Estimates, from a fitted model

For each compound: ML-estimated atomic volume [Å³]; ML-estimated formation enthalpy [eV/atom]; ML-estimated Debye temperature [kelvin]
SnNi₂Cr: 13.6 -0.18 260
Ce₂Br₆O₁₉: 15.4 -0.67 240
P21/c Na3H9I3O4F4: 15.1 -1.44 210
MnH₄Br₂O₂: 14.6 -1.13 240
ordered Cs₁.₅Li₁.₅CoF₆: 15.5 -2.79 260
H₆Se₅Te₁₃O₄: 23 -0.24 170
Ir₀.₀₉Os₂.₉₁Al: 14.0 -0.14 350
Ni₉Mg₃CuSi₅: 12.3 -0.48 440